At the ML-r²SCAN+rVV10 level, monolayer ZrS2 on Ir(110) shows an unrelaxed work of adhesion of 2.36 J/m2.

At the ML-r²SCAN+rVV10 level, monolayer BiOBr on Tl(10-10) shows an unrelaxed work of adhesion of 0.31 J/m2.

According to ML-r²SCAN+rVV10, a Zr(0001) contact to SnS monolayer has an unrelaxed work of adhesion of 4.71 J/m2.

According to ML-r²SCAN+rVV10, monolayer MoTe2 on 1T-TaSe2 has an unrelaxed work of adhesion of 0.33 J/m2.

At the ML-r²SCAN+rVV10 level, an Ag(100) contact to WSSe monolayer (S side down) shows an unrelaxed work of adhesion of 0.70 J/m2.

At the ML-r²SCAN+rVV10 level, a Sn(100) contact to PtTe2 monolayer shows an unrelaxed work of adhesion of 0.53 J/m2.

At the ML-r²SCAN+rVV10 level, monolayer MoS2 on VN(100) shows an unrelaxed work of adhesion of 0.68 J/m2.

According to ML-r²SCAN+rVV10, a Ta2Se contact to ZrS2 monolayer has an unrelaxed work of adhesion of 0.43 J/m2.

At the ML-r²SCAN+rVV10 level, a Sn(101) contact to BiOBr monolayer shows an unrelaxed work of adhesion of 0.26 J/m2.

At the ML-r²SCAN+rVV10 level, a CoSi2(110) contact to phosphorene monolayer shows an unrelaxed work of adhesion of 1.93 J/m2.

At the ML-r²SCAN+rVV10 level, a Mo(110) contact to ZrS3 monolayer shows an unrelaxed work of adhesion of 4.97 J/m2.

At the ML-r²SCAN+rVV10 level, a Pd(100) contact to HfSe2 monolayer shows an unrelaxed work of adhesion of 1.36 J/m2.